ML-r2SCAN+rVV10 predicts that Co$_{4}$Se in P$\bar{4}$2$_{1}$c has a G of 51 GPa.

ML-r2SCAN+rVV10 gives P21/c ZrO2(11-1) on F-43m BP(110) (remark: this method failed a lab check) a work of separation per unit area of 1.44 J/m2.

ML-r2SCAN+rVV10 predicts that amorphous Sb80Al17Ba3 oxynitride with 34% N (remark: a learned potential made the glass) has a Young's modulus (Y) of 68 GPa.

ML-r2SCAN gives a dilute Co solute in Ir in Fm-3m a solution energy relative to the elemental solute of 0.12 eV.

ML-r2SCAN gives the (010) Zn$_{2}$RuCa$_{2}$ surface in Immm a WF of 3.14 eV.

ML-r2SCAN+rVV10 predicts that the (011) surface of TlZnGaTe3 in C2221 has a surface energy σ of 0.37 J/m2.

ML-r2SCAN gives a dilute Ag impurity in rhodium in P6$_{3}$/mmc a solution energy relative to the elemental solute of 1.07 eV.

ML-r2SCAN+rVV10 with HSE06 band edges predicts that PtSe$_{2}$ monolayer on a Ru(11$\bar{2}$0) electrode (remark: this method failed a lab check) has an n-type SBH of 1.53 eV.

ML-r2SCAN gives La7Al30Ni3Ru14 in P-62m a G of 61 GPa.

ML-r2SCAN gives the (20$\bar{3}$) Bi$_{2}$Te$_{5}$ surface in C2/m a valence band maximum below the vacuum level of 4.96 eV.

ML-r2SCAN predicts that Tl$_{2}$TaSrK$_{2}$Te$_{2}$F$_{19}$ in P$\bar{1}$ has a hole effective mass m$_{p}$* of 8.6 m_0.

ML-r2SCAN and HSE06 predicts that Fe$_{2}$Ba$_{2}$OS$_{2}$F$_{2}$ in I4/mmm has a static dielectric constant ε$_{0}$ of 15.1.

ML-PBEsol gives Ni$_{3}$P$_{5}$Cu$_{4}$ in P4/mmm a G of 45.8 GPa.

ML-RPBE gives the (311) BiLa$_{4}$Se$_{3}$ surface in Pmmm an oxygen adsorption energy calculated with the RPBE functional of -1.23 eV.

ML-r2SCAN gives ThLi$_{2}$P in Fm$\bar{3}$m a bulk modulus B of 64 GPa.

ML-r2SCAN gives MoW$_{19}$Si$_{4}$ in P4/mmm a G of 163 GPa.

ML-r2SCAN+rVV10 with HSE06 band edges predicts that the Bi$_{2}$OS$_{2}$(001)/Na$_{2}$O(110) interface has a hole barrier from Bi$_{2}$OS$_{2}$ into Na$_{2}$O of 0.89 eV.

ML-r2SCAN, quasi-harmonic to first order gives Ga$_{31}$BeAs$_{32}$ in P$\bar{4}$3m an average linear CTE at 300 K (r2SCAN) of 6.5 ppm/°C.

ML-r2SCAN gives the (100) surface of PdGe3Pt3 in Pnma a meta-GGA (r2SCAN) adsorption energy for *F of -0.51 eV.

ML-r2SCAN+rVV10 predicts that V$_{3}$OAs in Cmcm has a predicted VBM–CBM gap of 0.00 eV.

ML-r2SCANh predicts that CdAlGe$_{2}$NO$_{5}$ in P2$_{1}$ (remark: without LO-TO splitting) has a highest Γ-point phonon frequency of 959 cm^-1.

ML-r2SCAN predicts that Mn2AuN in Pmmn has a ρ(300 K) of 42.5 μΩ·cm.

ML-r2SCAN+rVV10 with HSE06 band edges predicts that P212121 As2O5(110) on Fm-3m KF(100) has a hole barrier from As$_{2}$O$_{5}$ into KF of 0.45 eV.

ML-r2SCAN predicts that NiAuSr$_{2}$ in P2$_{1}$/m has a predicted VBM–CBM gap of 0.00 eV.